Surrogate-model predictions

- sapphire (alumina), Li incorporated on the Al sublattice adjacent to a Cr interstitial: estimated HSE06 (remark: shallow levels aren't counted) trap level Et − Ev (+/2+) 0.68 eV
- monoclinic HfO2 (space group P21/c), P on O's site next to Ti on Hf's site: estimated HSE06 (remark: shallow levels aren't counted) trap level Et − Ev (3-/2-) 5.65 eV
- 4H-silicon carbide, Cu incorporated on the C sublattice adjacent to a F interstitial: ML-predicted HSE06 complex binding energy (Fermi level at the conduction band minimum, energy cost of separating the pair) -0.55 eV